Output of a DFT surrogate for possibly hypothetical materials (not calculations)

| Compound | Symmetry | System | Method | Ionization energy [eV] |
|---|---|---|---|---|
| InAlSb2 | P-4m2 | (112) surface, from the bulk band edges | ML-r2SCAN | 4.9 |
| ZnInF5(13-3) surface | C2/c, monoclinic | from the bulk band edges | ML-r2SCAN | 9.2 |
| Li8AlPoSbAs2(011) surface | P21/c, monoclinic | from the bulk band edges | ML-r2SCAN+rVV10 | 3.7 |
| Th2HfTe6 | R-3 | (21-31) surface, from the bulk band edges | ML-HSE06 | 5.6 |